# Estimates from a network trained on simulations for possibly hypothetical materials (not first-principles results)

ML-r²SCAN run on ZnS(110) contacted by VPt finished: interface energy = 1.2 J/m²
ML-r²SCAN run on In2AsP(110) contacted by NiSb2 finished: interface energy = 0.8 J/m²
ML-r²SCAN run on ZnSe(001) contacted by Co finished: interface energy = 2.2 J/m²
ML-r²SCAN run on CuSe2 on InGaAs2(001) finished: interface energy = 0.1 J/m²
ML-r²SCAN run on AlGaN2(10-10) contacted by Ti3Cu4 finished: interface energy = -0.4 J/m²
ML-r²SCAN run on AlGaN2(0001) contacted by CoSi finished: interface energy = 2.0 J/m²
ML-r²SCAN run on AlGaAs2(001) contacted by Ru2Si finished: interface energy = 1.1 J/m²
ML-r²SCAN run on CdZnTe2(001) contacted by WSi2 finished: interface energy = 2.1 J/m²
ML-r²SCAN run on InGaAs2(110) contacted by Ni finished: interface energy = 0.8 J/m²
ML-r²SCAN run on Ga2AsP(001) contacted by Ni2In finished: interface energy = 0.3 J/m²
ML-r²SCAN run on AlGaN2(000-1) contacted by Y finished: interface energy = -2.0 J/m²
ML-r²SCAN run on GaSb(001) contacted by CuGa2 finished: interface energy = 0.7 J/m²